Note: every value here is a machine-learned estimate of the named method's result; none was calculated or measured. Some random noise has been added.

For a single Pd interstitial as a nearest neighbour of one Ag atom in place of a host Ge atom in SiGe (F-43m), the ML-predicted HSE06 binding energy (energy released when two neutral defects form a neutral pair) is 1.4 eV.
As for an extra Pt atom between lattice sites at the interface between Rh and Ge(001) (remark: an idealized interface), the best-site segregation energy (interface minus semiconductor interior) with ML-predicted r2SCAN comes out at about -1.9 eV.
Within ML-predicted r2SCAN, the segregation energy per dopant atom for interstitial Zn located at the Si(001)/ZrMo2 boundary (remark: an idealized interface) comes to -2.17 eV.
ML-predicted r2SCAN segregation energy (energy change on moving the dopant from inside the semiconductor to its most stable interface site) for a substitutional N atom sitting between the Nb6C5 film and the Si(111) surface (remark: an idealized interface): -3.95 eV.
For the pair binding energy for an adsorbed Nb atom adjacent to an added Ta atom on top of the layer in monolayer MoSe2 (remark: all defects neutral), the ML-predicted HSE06 value is about 1.80 eV.
The table lists the ML-predicted HSE06 pair binding energy (energy of the isolated neutral defects minus that of the neutral pair) for Co at a site normally held by Si next to one H atom in an interstitial position in silicon as 2.5 eV.
The ML-predicted HSE06 pair binding energy for a single Mn interstitial paired with substitutional Sn on the Ga site at nearest-neighbour distance in zinc-blende GaAs (remark: all defects neutral) is 0.0 eV.
Going by ML-predicted r2SCAN+rVV10, the interfacial work of separation for the AgMg(110)/MoB2(10-14) (rhombohedral MoB2 structure) junction incorporating P at a coverage of 0.67 ML (remark: this method has passed no lab check, and failed one on pairs that react) should be 1.76 J/m2.
What does ML-predicted HSE06 give for the interstitial trapping energy (energy before capture minus energy after, neutral charge states throughout) of the Pd interstitial trapped by a cluster of four Te substituted next to a vacancy in silicon? 0.5 eV.
The work of separation for the Cr(110)/TaC(110) (rock salt structure) boundary decorated with 14.3 atoms/nm² of N (remark: this method has passed no lab check, and failed one on pairs that react), according to ML-predicted r2SCAN+rVV10, is 3.0 J/m2.
If ML-predicted r2SCAN is used for the W5Si3 (W5Si3 type)/Si(111) heterointerface hosting the Sn-on-Si substitution (remark: an idealized interface), the resulting interface segregation energy is 0.21 eV.
Within ML-predicted HSE06, the pairing energy (isolated neutral defects minus neutral pair, positive if bound) for a vacancy left by a missing Sb atom in the first coordination shell of Si at a site normally held by Ga in GaSb comes to about 1.4 eV.
In the case of a substitutional Sn atom at the Ge(111) face beneath a layer of Pt (remark: an idealized interface), the minimum segregation energy (interface minus semiconductor interior, at the most favourable site) from ML-predicted r2SCAN is -0.19 eV.
In the case of delafossite-type PdCoO2(01-12) coated with Os(0001), with 2.9 O atoms per square nanometre at the boundary (remark: not checked against measurements), the relaxed work of separation (cost per unit area of detaching the film, with the impurity on the more favourable face) from ML-predicted r2SCAN is about 1.4 J/m².
Using ML-predicted HSE06, we find that the pairing energy (isolated neutral defects minus neutral pair, positive if bound) for a single La atom replacing Ti in the first coordination shell of an interstitial O atom in TiO2 (I41/amd) is 0.5 eV.
For the defect-pair binding energy for the In_Y substitutional defect as a nearest neighbour of Sb at a site normally held by O in Y2O3 (Ia-3) (remark: all defects neutral), the ML-predicted HSE06 value is about 0.54 eV.
System: Mg(0001)/ζ-Fe2N-type Mo2C(111) with a sheet density of 8.2e14 O atoms per cm² between film and substrate (remark: not checked against measurements); functional: ML-predicted r2SCAN; impurity-modified work of separation: 1.7 J/m2.
For In(101)/Al-ended AlB2(0001) (aluminium diboride structure) with 7.2 atoms of F per square nanometre between film and substrate (remark: this method has passed no lab check, and failed one on pairs that react), the work of separation (relaxed, with the impurity staying on whichever surface gives the lower energy) expected from ML-predicted r2SCAN+rVV10 is 0.6 J/m2.
